Output of a DFT surrogate for possibly hypothetical materials.

With ML-r²SCAN+rVV10, we obtain for monoclinic O13AsN2H11Cl2 (Cm) an energy distance from the lowest conduction band to the next of 0.09 eV. With ML-r²SCAN+rVV10, we obtain for monoclinic Ba2SnS4 (P21/c) an energy distance from the lowest conduction band to the next of 0.17 eV. Calculations on Sr9H15I2ClO6 (Ibam) with ML-r²SCAN+rVV10 yield an energy distance from the lowest conduction band to the next of 0.15 eV. Calculations on monoclinic Si3H6CdO6 (C2/c) with ML-r²SCAN+rVV10 yield an energy distance from the lowest conduction band to the next of 0.33 eV. Calculations on C10H2F4 (P21/c) with ML-r²SCAN+rVV10 yield an energy distance from the lowest conduction band to the next of 0.01 eV. With ML-r²SCAN+rVV10, we obtain for orthorhombic Rb8Li8SnGe3Te16 (Fmm2) an energy distance from the lowest conduction band to the next of 1.11 eV. With ML-r2SCAN meta-GGA, we obtain for triclinic YGdO2S (P-1) an energy distance from the lowest conduction band to the next of 0.23 eV. With ML-r2SCAN meta-GGA, we obtain for tetragonal TbAgTe2 (I41md) an energy distance from the lowest conduction band to the next of 0.19 eV.